Machine-learning estimates, not calculations

Within ML-predicted r2SCAN, the +3 state of As on interstitial sites in monoclinic ZrO2 is found to have a migration enthalpy of 3.07 eV.

The As_O-V_O pair in the +1 charge state in Y2O3 (bixbyite) was studied in ML-estimated HSE06, where its migration barrier equals 2.22 eV.

Within ML-r2SCAN, migration of interstitial Fe in WSe2 [P63/mmc] (bulk 2H, charge +1) is found to have a migration enthalpy of 0.86 eV.

Migration of interstitial palladium in Si [Fd-3m] (diamond-cubic, charge +1) was studied in surrogate r2SCAN, where its kinetic barrier to long-range diffusion equals 0.29 eV.

Ni in interstitial configuration in the +1 charge state in La2O3 [P-3m1] (hexagonal) was studied in ML-predicted r2SCAN, where its migration barrier equals 0.74 eV.

P_O + V_O complex in charge state -1 in wurtzite BeO was studied in ML-r2SCAN, where its diffusion barrier equals 5.21 eV.

Within ML-r2SCAN, vacancy-mediated lutetium diffusion in Al2O3 [R-3c] (corundum, on Al's site, paired with a vacancy of Al, charge -3) is found to have a kinetic barrier to long-range diffusion of 2.56 eV.

Within surrogate HSE06, the 0 state of W_int in zinc-blende ZnSe is found to have a kinetic barrier to long-range diffusion of 1.22 eV.

Vacancy-mediated Sr_Ni (V_Ni partner) in fluorite-type NiSi2 was studied in ML-predicted r2SCAN, where its migration energy equals 3.46 eV.

Within ML-estimated HSE06, Mn migration by the vacancy mechanism in SiC [P63mc] (4H, on C's site, paired with a vacancy of C, charge -2) is found to have a diffusion barrier of 3.9 eV.

The 0 state of mobile interstitial Pt in rutile GeO2 was studied in surrogate r2SCAN, where its rate-limiting migration barrier equals 0.8 eV.

Within ML-HSE06, the P interstitial in charge state -1 in zinc-blende CdTe is found to have a migration barrier of 0.82 eV.

Vacancy-mediated molybdenum diffusion in GaSb [F-43m] (zinc-blende, on Ga's site, paired with a vacancy of Ga, charge -1) was studied in ML-predicted HSE06, where its diffusion barrier equals 1.88 eV.

Within ML-estimated r2SCAN, vacancy-mediated Te_O (V_O partner) in charge state 0 in HfSiO4 (zircon-type) is found to have a migration energy of 4.51 eV.

Pd migration by the interstitial mechanism in ZnO [P63mc] (wurtzite, charge +3) was studied in ML-r2SCAN, where its long-range migration barrier equals 0.96 eV.

Within estimated HSE06, the -1 state of mobile interstitial I in HfO2 [Pca21] (polar orthorhombic) is found to have a rate-limiting migration barrier of 1.12 eV.

Within ML-predicted r2SCAN, the +3 state of interstitial Ta atoms in ZrSiO4 [I41/amd] (zircon-type) is found to have a migration barrier of 0.6 eV.

Sb migration by the interstitial mechanism in YF3 [Pnma] (orthorhombic, charge +3) was studied in surrogate HSE06, where its migration barrier equals 1.72 eV.

Within ML-estimated r2SCAN, Ru interstitial, q = +1 in Si2N2O (orthorhombic) is found to have an activation energy for migration of 0.59 eV.

Within surrogate r2SCAN, Ru_int, q = +1 in Ge [Fd-3m] (diamond-cubic) is found to have a hopping barrier for long-range diffusion of 0.64 eV.

Within surrogate r2SCAN, interstitial F in Ir (fcc) is found to have a migration barrier of 1.35 eV.

Within ML-predicted HSE06, migration of interstitial manganese in In2O3 [Ia-3] (bixbyite, charge 0) is found to have a migration enthalpy of 0.67 eV.

The -1 state of the interstitial H atom in anatase TiO2 was studied in ML-estimated r2SCAN, where its migration barrier equals 0.74 eV.

The Co interstitial, q = 0 in crystalline InGaZnO4, with Ga and Zn ordered in rows was studied in estimated r2SCAN, where its migration enthalpy equals 0.29 eV.

Li migration by the interstitial mechanism in InGaAs2 [P-4m2] (ordered zinc-blende, charge +1) was studied in estimated r2SCAN, where its energy barrier for diffusion (excluding formation) equals 0.44 eV.

Y(B) diffusing via V(B), q = -3 in cubic BN was studied in ML-predicted HSE06, where its energy barrier for diffusion (excluding formation) equals 3.68 eV.

Within ML-predicted HSE06, interstitial Pt atoms, q = +2 in CaF2 [Fm-3m] (fluorite-type) is found to have a migration energy of 2.19 eV.

Within surrogate HSE06, Mn in interstitial configuration with charge +1 in Cu2O [Pn-3m] (cuprite) is found to have a hopping barrier for long-range diffusion of 0.52 eV.

Vacancy-assisted Au on Si sites (with V_Si) in CoSi2 (fluorite-type) was studied in estimated r2SCAN, where its diffusion barrier equals 1.83 eV.

Within estimated HSE06, Se atom at an interstitial site carrying total charge +2 in zinc-blende BAs is found to have a migration barrier of 2.09 eV.

Zr migration by the interstitial mechanism in SnO2 [P42/mnm] (rutile, charge +2) was studied in estimated r2SCAN, where its kinetic barrier to long-range diffusion equals 1.45 eV.

Within ML-r2SCAN, interstitial arsenic diffusion in Y3Al5O12 [Ia-3d] (garnet, charge +1) is found to have a migration energy of 0.78 eV.